{"formula": "crystalline HfAlC2 on top of a-ZrO2", "xc": "ML-r2SCAN meta-GGA", "remark": "a learned potential made the glass; this method failed a lab check", "effective work function [eV]": 3.71}
{"formula": "junction between KTaO3 and La0.5Bi0.5In0.25Sc0.75O3 on a (001) K0.5Ag0.5NbO3 substrate", "xc": "an ML model of a dielectric-dependent hybrid + SOC", "remark": "this method failed a lab check", "hole barrier from the first layer into the second [eV]": -0.99}
{"formula": "Sr2MgTeO6", "sg": "C2/m", "case": "(31-1) surface", "xc": "ML-r2SCAN meta-GGA", "ionization potential [eV]": 6.22}
{"formula": "Ba2SiS4", "sg": "Pnma", "case": "S-on-Si antisite (S(Si))", "xc": "ML-HSE06 hybrid DFT", "remark": "further charges may be stable", "transition level above valence band (0/-1) [eV]": 1.95}